Neural-network predictions for real and hypothetical materials (not simulated directly).

Sn_Ga in GaNdBaO4 (space group P212121, orthorhombic) was studied in ML-HSE06 (remark: further charges may be stable; 4f levels left out), where its E(0/+) - E_VBM equals 4.13 eV.
Within ML-r2SCAN+rVV10, NdCd (100)/SnSe (111) [Cmcm], coincidence cell 2 (remark: this method failed a lab check) is found to have a W_sep of 2.28 J m⁻².
La6Y4Zr5Cu30 (space group P6/mmm) was studied in ML-r²SCAN, where its K_0 equals 91 GPa.
Within ML-r²SCAN, glassy tellurium germanium oxide (Te0.86Ge0.14O2) (remark: a learned potential made the glass) is found to have a static dielectric constant ε_0 of 20.4.